Properties predicted by machine learning for materials that may not exist (not calculations)

La2Sb2O7 (space group P21); ML-r²SCAN shifted to the HSE06 gap; direct optical absorption coefficient α at λ = 589 nm: 0.0 per μm
LaAgSeS (space group R-3m); ML-r²SCAN shifted to the HSE06 gap; direct optical absorption coefficient α at λ = 589 nm: 0.0 per μm
Cd(C2H6OSe)2(SeCN)2 (space group P-1, No. 2); ML-r²SCAN+rVV10 shifted to the HSE06 gap; direct optical absorption coefficient α at λ = 589 nm: 0.0 per μm
CsI2 (space group I4/mmm, No. 139); ML-r²SCAN+rVV10 shifted to the HSE06 gap; direct optical absorption coefficient α at λ = 589 nm: 2.4 per μm
NaAlZr2N4 (space group Cmcm, No. 63); ML-r²SCAN+rVV10 shifted to the HSE06 gap; direct optical absorption coefficient α at λ = 589 nm: 0.1 per μm
HfAl2PuO6 (space group C2, No. 5); ML-r²SCAN+U shifted to the HSE06 gap; direct optical absorption coefficient α at λ = 589 nm: 7.7 per μm
NH4Zn(NH3)VO4 (space group Pc, No. 7); ML-r²SCAN+rVV10 shifted to the HSE06 gap; direct optical absorption coefficient α at λ = 589 nm: 0.0 per μm
KBaScH6 (space group F-43m, No. 216); ML-r²SCAN shifted to the HSE06 gap + SOC; direct optical absorption coefficient α at λ = 589 nm: 0.0 per μm
CsAgBiCl5 (space group C2/c); ML-r²SCAN+rVV10 shifted to the HSE06 gap; direct optical absorption coefficient α at λ = 589 nm: 0.0 per μm
SrYInCl6 (space group P-31c, No. 163); ML-r²SCAN+rVV10 shifted to the HSE06 gap; direct optical absorption coefficient α at λ = 589 nm: 0.0 per μm
FrNa2Ag3Ge2Bi2As4 (space group P1, No. 1); ML-r²SCAN shifted to the HSE06 gap + SOC; direct optical absorption coefficient α at λ = 589 nm: 32.7 per μm
BaSrCaWO6 (space group Pc); ML-r²SCAN shifted to the HSE06 gap; direct optical absorption coefficient α at λ = 589 nm: 0.0 per μm
SeAu(FO4)2 (space group P1, No. 1); ML-r²SCAN shifted to the HSE06 gap; direct optical absorption coefficient α at λ = 589 nm: 0.0 per μm
RbPbSBr2Cl2 (space group I4/mmm, No. 139); ML-r²SCAN+rVV10 shifted to the HSE06 gap; direct optical absorption coefficient α at λ = 589 nm: 0.1 per μm
Na3Cd2PaTe6 (space group C2/m); ML-r²SCAN shifted to the HSE06 gap; direct optical absorption coefficient α at λ = 589 nm: 3.7 per μm
BaAgGaF6 (space group C2, No. 5); ML-r²SCAN shifted to the HSE06 gap; direct optical absorption coefficient α at λ = 589 nm: 0.0 per μm
ScGaS3 (space group P61); ML-r²SCAN shifted to the HSE06 gap; direct optical absorption coefficient α at λ = 589 nm: 0.0 per μm
BaSr3Nd8Te16 (space group Cc, No. 9); ML-r²SCAN+rVV10 shifted to the HSE06 gap; direct optical absorption coefficient α at λ = 589 nm: 2.2 per μm
La2Hf2O5Te2 (space group I4/mmm, No. 139); ML-r²SCAN+rVV10 shifted to the HSE06 gap; direct optical absorption coefficient α at λ = 589 nm: 0.1 per μm
KFrAl2Br8 (space group R-3, No. 148); ML-r²SCAN+rVV10 shifted to the HSE06 gap; direct optical absorption coefficient α at λ = 589 nm: 0.0 per μm
Si25H34O3 (space group P1, No. 1); ML-r²SCAN+rVV10 shifted to the HSE06 gap; direct optical absorption coefficient α at λ = 589 nm: 0.0 per μm
Fr2CsK3Mg3Sn3 (space group P-1, No. 2); ML-r²SCAN shifted to the HSE06 gap; direct optical absorption coefficient α at λ = 589 nm: 53.0 per μm
Li6MnO4 (space group Pnma, No. 62); ML-r²SCAN+U shifted to the HSE06 gap; direct optical absorption coefficient α at λ = 589 nm: 0.0 per μm
Cs4Ra6Mg3U3S20 (space group P21/c); ML-r²SCAN shifted to the HSE06 gap + SOC; direct optical absorption coefficient α at λ = 589 nm: 1.6 per μm